Properties predicted by machine learning for real and hypothetical materials:

ML-DD-RSH-CAM run on Pd3P2S8 (space group P-3m1), hydrogen at an interstitial site (H_i) (remark: further charges may be stable) finished: donor level (+1/0) above Ev = 2.21 eV
ML-HSE06+SOC run on AlAsSb (Sb fraction 0.875)/In0.8125Al0.1875As0.875Sb0.125, strained to InP (001) (remark: this method failed a lab check) finished: valence band lineup (AlAs0.125Sb0.875 measured from In0.8125Al0.1875As0.875Sb0.125) = 0.19 eV
ML-r2SCAN run on Ti3Ga3N5 (space group Cm) finished: ΔHf = -1.16 eV per atom
ML-r2SCAN with HSE06's shift run on a-Ca–Sb–Te (31 at.% Ca, 29 at.% Sb and 40 at.% Te) (remark: a learned potential made the glass; this method failed a lab check) finished: estimated Tauc gap energy ET = 1.34 eV
ML-HSE06+SOC run on AlGaN (Al fraction 0.1875)/InGaN (In fraction 0.1875), strained to AlN (0001) (remark: this method failed a lab check) finished: conduction band lineup (In0.1875Ga0.8125N measured from Al0.1875Ga0.8125N) = -0.81 eV
ML-r2SCAN with hybrid band edges run on interface between amorphous Ti0.9Sc0.1O1.95 and SiGe3 (remark: a learned potential made the glass; this method failed a lab check) finished: conduction-edge offset (Ti0.9Sc0.1O1.95 relative to SiGe3) = 0.79 eV
ML-r2SCAN with HSE06's shift run on amorphous La51Sc49 oxynitride with 17% N (remark: a learned potential made the glass; this method failed a lab check) finished: estimated Tauc gap energy ET = 3.51 eV
ML-r2SCAN run on W2Pt8Sn3Mg3 (space group I4/mmm) finished: estimated band gap Eg = 0.00 eV
ML-r2SCAN run on Hf2Ti3Cu10O20 (space group P21/m) finished: estimated band gap Eg = 0.64 eV
ML-r2SCAN run on Al2Zr (space group P6/mmm) finished: compression modulus = 115 GPa
ML-HSE06 run on Fe4Y2O9 (space group Pbam), (041) surface plane, from the bulk band edges finished: E_vac − E_VBM = 6.79 eV
ML-r2SCAN+rVV10 run on a-Ge–As–Sb–Te (15 at.% Ge, 34 at.% As, 13 at.% Sb and 38 at.% Te) (remark: a learned potential made the glass) finished: ρ = 5.40 g/cm³
ML-r2SCAN run on Co11Si6F (space group P4/mmm) finished: αV/3 at 300 K = 10.8 ppm/K
ML-r2SCAN+rVV10 run on LiF (100)/BaAg2 (121) interface, fit 4 (remark: this method failed a lab check) finished: interface separation energy = 0.44 J m-2
ML-r2SCAN run on amorphous ZrO2–crystalline HfV interface (remark: a learned potential made the glass) finished: work of separation W_sep without relaxation = 4.51 J m-2
ML-r2SCAN run on MnZr3O (space group Pm-3m), (210) surface plane finished: workfunction = 3.42 eV
ML-r2SCAN run on amorphous HfO2–Ba3Pt interface, with 2 O/nm² at the interface (remark: a learned potential made the glass; this method failed a lab check) finished: eWF = 3.30 eV
an ML model of a dielectric-dependent hybrid+SOC run on β-Al0.75In0.5Ga0.75O3/β-Al0.25Ga1.75O3 on β-Al0.5Ga1.5O3(010) (remark: this method failed a lab check) finished: valence band lineup (β-Al0.75In0.5Ga0.75O3 measured from β-Al0.25Ga1.75O3) = 0.06 eV
ML-r2SCAN run on Os on InAs(001) finished: interfacial energy = 1.77 J m-2
ML-r2SCAN with HSE06 band edges run on Hf2Au/AlGaN2 (000-1) Schottky junction (remark: this method failed a lab check) finished: n-type Schottky barrier height = 1.30 eV
ML-HSE06 run on Bi4Ba3H12 (space group Im-3m) finished: estimated band gap Eg = 0.00 eV
ML-r2SCAN+rVV10 run on MnSb2S4 (space group Pnma), (101) surface plane finished: E_vac − E_VBM = 5.02 eV
ML-r2SCAN+rVV10 with HSE06 band edges run on Im-3m Ta(110) on I-42d MgGeP2(100) (remark: this method failed a lab check) finished: n-type Schottky barrier height = 1.06 eV
ML-r2SCAN run on CaAlVI2O11 (space group C2/c) finished: mh* = 8.6 m_e
an ML model of the study of a defect (r2SCAN, against HSE06's band edges) run on Ca3Al4Cd3Ga4O18 (space group P21/m), interstitial Li (remark: further charges may be stable) finished: defect formation energy for a midgap Fermi level, minimized over the allowed atomic chemical potentials = 0.07 eV
ML-r2SCAN+rVV10 run on amorphous nickel-germanium-silicon (25 at.% Ni, 25 at.% Ge and 50 at.% Si) (remark: a learned potential made the glass) finished: formation energy per atom = 0.07 eV per atom
ML-r2SCAN run on AlRb2P3O10 (space group P2_1/c) finished: ΔHf = -2.62 eV per atom
ML-HSE06, on the structure from r2SCAN+rVV10 run on MnMg4Se5 (space group I-4) finished: electronic dielectric constant = 4.40
ML-r2SCAN run on Pt9MoFe2TaSc2 (space group R3m) finished: plasma energy = 2.83 eV
ML-r2SCAN with HSE06 band edges run on MgS (space group Fm-3m), chromium substituting for magnesium (Cr_Mg) (remark: further charges may be stable) finished: acceptor level (0/-1) above Ev = 3.32 eV
ML-r2SCAN run on Hg2ZnTe3 (space group Cc) finished: ΔHf = -0.31 eV per atom
an ML model of a dielectric-dependent hybrid+SOC run on β-Al0.75In0.25GaO3/β-Al0.5In0.25Ga1.25O3 on β-Al0.25Ga1.75O3(010) (remark: this method failed a lab check) finished: valence band lineup (β-Al0.75In0.25GaO3 measured from β-Al0.5In0.25Ga1.25O3) = -0.08 eV